Machine-learning estimates, not calculations

With ML-predicted HSE06, we obtain for W on Zn moving with a neighbouring V_Zn, q = +2 in ZnS (F-43m) (zinc-blende) a kinetic barrier to long-range diffusion of 2 eV.

Calculations on I on the S sublattice paired with N at a site normally held by S at nearest-neighbour distance in 2H-MoS2 (P63/mmc) with ML-HSE06 yield a binding energy for all-neutral constituents of 1.76 eV.

With surrogate HSE06, we obtain for Ca on Ga's site next to I on As's site in zinc-blende GaAs a binding energy, neutral complex from neutral partners of 2.09 eV.

With estimated HSE06, we obtain for O on the N site next to a P atom occupying a B site in h-BN a Fermi-level-dependent binding energy at the valence band's top of -3.19 eV.

With ML-estimated HSE06, we obtain for substitutional S on the O site and one Cu atom in place of a host Hf atom side by side in m-HfO2 a pair binding energy (Cu_Hf(-2) + S_O(0) → Cu_Hf–S_O(-2)) of 1.74 eV.

With ML-HSE06, we obtain for interstitial iron beside a C_i interstitial in wurtzite GaN a fixed-charge binding energy for C_i(+2) + Fe_i(+1) → C_i–Fe_i(+3) of -0.37 eV.

With ML-estimated HSE06, we obtain for Ag on the Si site next to a Si_i interstitial in diamond cubic Si (Fd-3m) a complex binding energy for total charge -1 of 2.84 eV.

With surrogate HSE06, we obtain for an extra, interstitial carbon atom next to a copper interstitial in bixbyite In2O3 (Ia-3) a binding energy (positive if they attract) (C_i(+2) + Cu_i(+1) → C_i–Cu_i(+3)) of -0.12 eV.

With ML-HSE06, we obtain for C on O's site next to interstitial Fe in θ-Al2O3 (remark: shallow levels aren't counted) a ε(+6/+4) above the valence band maximum of 0.43 eV.

Calculations on a nearest-neighbor pair of an extra, interstitial F atom and Lu on the Al site in B3 AlAs with ML-predicted HSE06 yield a charge-conserving binding energy for Lu_Al(0) + F_i(+1) → Lu_Al–F_i(+1) of 0.38 eV.

With ML-predicted HSE06, we obtain for Y replacing an Al atom beside W at an Al site in wurtzite AlN (P63mc) a binding energy of the pair in charge state -1 of 0.4 eV.

Calculations on a complex of a rhenium atom occupying a lanthanum site and a Co_i interstitial in hexagonal La2O3 (P-3m1) with estimated HSE06 yield an energy gain upon Re_La(+3) + Co_i(+2) → Re_La–Co_i(+5) of -0.28 eV.

Calculations on the 1NN complex of Ti substituting for W with substitutional Cl on the S site in 2H-WS2 (P63/mmc) with surrogate HSE06 yield a complex binding energy for total charge -1 of 1.55 eV.

With ML-HSE06, we obtain for the Na interstitial paired with the K-on-Si substitution at nearest-neighbour distance in α-quartz SiO2 a binding energy (positive if they attract) (between neutral defects) of 7.69 eV.

Calculations on Y at a Sn site paired with a Li_i interstitial in rutile SnO2 (P42/mnm) with surrogate HSE06 (remark: shallow levels aren't counted) yield a E(+1/0) − E_VBM of 0.41 eV.

Calculations on the 1NN complex of the Sb_Ge substitutional defect with interstitial Ge in germanium with ML-HSE06 yield a binding energy (positive if they attract) (Fermi level at the valence band's top) of -0.49 eV.

Calculations on H atom at an interstitial site with charge -1 in anatase TiO2 with ML-estimated r2SCAN yield a hopping barrier for long-range diffusion of 0.67 eV.

With estimated r2SCAN, we obtain for F_Te with a neighbouring V_Te carrying total charge +3 in ZnTe (F-43m) (zinc-blende) a kinetic barrier to long-range diffusion of 1.34 eV.

With ML-HSE06, we obtain for the first-neighbour pair formed by an interstitial Mn atom and an empty Si lattice site in SiGe, ordered as zinc blende (the real alloy is random) a binding energy (positive if they attract) (v_Si(-1) + Mn_i(0) → v_Si–Mn_i(-1)) of 2.45 eV.

With ML-HSE06, we obtain for the nearest-neighbour pair of a single C interstitial and a single Ni interstitial in 4H-SiC (remark: shallow levels aren't counted) an energy of the +2/+1 transition above the valence band top of 0.91 eV.

Calculations on substitutional Te on the O sublattice diffusing with a O vacancy in charge state 0 in hafnon, HfSiO4 with surrogate r2SCAN yield a diffusion barrier of 4.42 eV.

With estimated HSE06, we obtain for the nearest-neighbour pair of one Si atom in place of a host O atom and an interstitial Co atom in rhombohedral perovskite LaAlO3 (remark: shallow levels aren't counted) a transition level below conduction band (+1/0) of 2.04 eV.

With estimated HSE06, we obtain for the first-neighbour pair formed by the Ni-on-Be substitution and the Li_i defect in wurtzite BeO a charge-neutral pair binding energy of 3.75 eV.

Calculations on one Mo atom in place of a host Ge atom in the first coordination shell of interstitial H in quartz-type GeO2 with ML-HSE06 (remark: shallow levels aren't counted) yield a +3/+2 thermodynamic level (from VBM) of 2.01 eV.

With ML-estimated HSE06, we obtain for a complex of interstitial Co and the Mn_i defect at nearest-neighbour separation in monoclinic ZrO2 (remark: shallow levels aren't counted) a +3/+2 ionization level above the VBM of 2.43 eV.

Calculations on Zr atom at an interstitial site carrying total charge +3 in litharge-type SnO with estimated HSE06 yield a migration energy of 1.18 eV.

Calculations on carbon substituting for tellurium next to substitutional nitrogen on the tellurium sublattice in cubic CdTe with ML-predicted HSE06 yield a binding energy at E_F = the conduction band's bottom of -0.47 eV.

With ML-HSE06, we obtain for substitutional Ga on the P site directly beside S at a site normally held by P in zinc-blende InP a pair binding energy for a Fermi level at the valence band's top of -0.28 eV.

Calculations on a complex of a Be atom occupying a Si site and substitutional Sn on the Si sublattice in beta-Si3N4 with estimated HSE06 (remark: shallow levels aren't counted) yield a 0/-1 level, VBM-referenced of 0.81 eV.

With ML-estimated HSE06, we obtain for the O vacancy paired with an extra, interstitial Co atom in rock-salt MgO a binding energy of the +1 complex of 0.99 eV.

With ML-predicted HSE06, we obtain for Ti on Hf's site next to interstitial Cr in HfZrO4 (Pc) (an ordered alloy) a binding energy (positive if they attract) (Ti_Hf(0) + Cr_i(+1) → Ti_Hf–Cr_i(+1)) of 0.57 eV.

With ML-estimated HSE06, we obtain for Zr interstitial with charge +2 in BAs (F-43m) (zinc-blende) a kinetic barrier to long-range diffusion of 2.1 eV.